Machine-learning estimates, not calculations

{"formula": "Ca4As2O(001) deposited on Ag2GeO3(001)", "xc": "estimated r2SCAN+rVV10", "work of separation [J/m²]": 2.1}
{"formula": "P63/mmc Mg(10-10) on C2/c LaNbO4(22-1)", "xc": "estimated r2SCAN+rVV10", "remark": "this method failed a lab check: work of separation", "work of separation [J/m²]": 1}
{"formula": "InSbS3(001) deposited on Ag2ZnSnS4(110)", "xc": "estimated r2SCAN+rVV10", "work of separation [J/m²]": 0.3}
{"formula": "Pmmn Cu3Al(001) on P63/mmc Tb(0001)", "xc": "estimated r2SCAN+rVV10", "work of separation [J/m²]": 3}
{"formula": "Mo2B(001) deposited on PbClF(001)", "xc": "estimated r2SCAN+rVV10", "remark": "this method failed a lab check: work of separation", "work of separation [J/m²]": 1.1}
{"formula": "Pm-3m YAg(100) on Pnma YScO3(100)", "xc": "estimated r2SCAN+rVV10", "remark": "this method failed a lab check: work of separation", "work of separation [J/m²]": 1.8}
{"formula": "Ta(100) deposited on Zr3O(0001)", "xc": "estimated r2SCAN+rVV10", "work of separation [J/m²]": 3.9}
{"formula": "AuSn(10-11) deposited on Pt2Ge3(201)", "xc": "estimated r2SCAN+rVV10", "work of separation [J/m²]": 1.7}
{"formula": "interface between Cd(0001) and TaN-terminated ε-TaN-type TaN(0001)", "xc": "estimated r2SCAN+rVV10", "remark": "this method has passed no lab check, and failed one on pairs that react", "work of separation [J/m²]": 1.2}
{"formula": "P-6m2 TaN(10-11) on P-3m1 Ge2Sb2Te5(0001)", "xc": "estimated r2SCAN+rVV10", "remark": "this method failed a lab check: work of separation", "work of separation [J/m²]": 2.2}
{"formula": "RbLuSe2(10-14) deposited on RbLuS2(10-14)", "xc": "estimated r2SCAN+rVV10", "work of separation [J/m²]": 1}
{"formula": "RbSmO2(10-14) deposited on trigonal La2O3(0001)", "xc": "estimated r2SCAN+rVV10", "work of separation [J/m²]": 0.9}